# Predictions of a model fitted to DFT (not calculations)

ErMoSe4F (P21/c), Tc on Mo's site, in the growth that favours it most
functional: ML-r2SCAN with HSE06 band edges
remark: further charges may be stable
midgap formation energy: 0.68 eV

BaLi2O12P4 (#125)
functional: ML-r²SCAN
static dielectric constant κ: 6.6

FeGa2Se3Te (#1)
functional: ML-r2SCAN+rVV10 and PBEsol+U
static dielectric constant κ: 11.2

NbV3 (#166), (01-15)-oriented surface
functional: ML-r²SCAN
vacuum work function: 3.98 eV

Y0.9La0.1O1.5 on a 4H-SiC substrate
functional: ML-r2SCAN with hybrid band edges
remark: a learned potential made the glass; this method failed a lab check
CBO (Y0.9La0.1O1.5 − 4H-SiC): -0.14 eV

Al3As4Tl (#215), As antisite on the Al site
functional: ML-r2SCAN with HSE06 band edges
remark: further charges may be stable
transition level ε(0/+) measured from the VBM: 0.89 eV

Au9Ir8Si37Sr24 (#1)
functional: ML-r²SCAN
heat of formation: -0.67 eV per atom

MgIrSn (F-43m)
functional: ML-r²SCAN
ω_p: 6.49 eV

Ga0.125Al0.875N/In0.1875Al0.375Ga0.4375N heterojunction on GaN(0001)
functional: ML-HSE06+SOC
remark: this method failed a lab check
VBO (Al0.875Ga0.125N − In0.1875Al0.375Ga0.4375N): -0.44 eV

Be10CaGa5Pd2 (#59)
functional: ML-PBEsol
electron-phonon resistivity at 300 K: 16.4 μΩ cm

calcium selenogallate (CaGa2Se4) (#70), vanadium at the Ga position
functional: ML-HSE06
remark: further charges may be stable
acceptor ionization energy (-/0): 2.04 eV

Os3Si (#225), Os–Si antisite pair, charge: 0
functional: ML-r²SCAN
formation energy of a close antisite pair: 0.66 eV

Au3Se4Ta (#12)
functional: ML-r2SCAN+rVV10
heat of formation: -0.31 eV per atom

Si–Li–B–O glass (28.2 at.% Si, 4.3 at.% Li, 3.6 at.% B and 63.9 at.% O)
functional: ML-r2SCAN with HSE06's shift
remark: a learned potential made the glass; this method failed a lab check
estimated Tauc gap energy E_T: 7.60 eV

Ca6CuMg (#139)
functional: ML-r²SCAN
ω_p: 4.04 eV

AsLa2Se (#166), (11-23)-oriented surface
functional: ML-r2SCAN+rVV10
specific surface energy: 0.94 J/m^2

Pnma NiGe(011) on C2/c SrSiO3(10-1)
functional: ML-r2SCAN+rVV10 with HSE06 band edges
remark: this method failed a lab check
n-type barrier height: 2.02 eV

ordered InAs0.75P0.25 (#215), interstitial H
functional: an ML model of the study of a defect (r2SCAN+rVV10, against HSE06's band edges)
remark: further charges may be stable
ΔE_f of the defect at midgap under optimal growth conditions for its formation: 1.36 eV

AgB2Ca2O6 (#5)
functional: ML-HSE06
estimated band gap E_g: 1.69 eV

LuHf2TaC4 (R-3m)
functional: ML-r²SCAN
bulk elastic modulus: 237 GPa

In0.5Al0.125Ga0.375As/InP heterojunction on InAs0.875P0.125(001)
functional: ML-HSE06+SOC
remark: this method failed a lab check
VBO (In0.5Al0.125Ga0.375As − InP): 0.34 eV

In0.625Al0.1875Ga0.1875As/GaAs on GaAs(001)
functional: ML-HSE06+SOC
remark: this method failed a lab check
VBO (In0.625Al0.1875Ga0.1875As − GaAs): 0.12 eV

CoAl (110)/La2O3 (0001) (A-type sesquioxide type)
functional: ML-r2SCAN+rVV10 with HSE06 band edges
n-type barrier height: 2.11 eV

Ho3Ni5P2Pd2 (#139)
functional: ML-r²SCAN
remark: 4f levels left out
estimated band gap E_g: 0.00 eV

Al2CaSe2Te2 (#166), (0001)-oriented surface
functional: ML-r2SCAN+rVV10
E_vac − E_VBM: 5.34 eV

Mg2O4S2 (#33)
functional: ML-GW (G₀W₀@r2SCAN)
estimated band gap E_g: 7.15 eV

Sb3SnTi4 (#194)
functional: ML-HSE06
heat of formation: -0.51 eV per atom

Ir (111)/MgGa2O4 (001) (spinel type)
functional: ML-r2SCAN+rVV10 with HSE06 band edges
n-type barrier height: 2.08 eV

AlCr2CsO8 (#148)
functional: ML-r²SCAN
hole mass: 5.1 m0

Ga2OTi4 (#11)
functional: ML-r²SCAN
bulk elastic modulus: 133 GPa

Ta–W–O glass (15.6 at.% Ta, 11.3 at.% W and 73 at.% O)
functional: ML-r²SCAN
remark: a learned potential made the glass
ε(0): 15.5

Ti3Si2B6Ir12Rh14 (Amm2)
functional: ML-r²SCAN
shear modulus: 131 GPa